MgAlAsTe [P3m1]; ML-r2SCAN meta-GGA; hole mass 0.69 m_e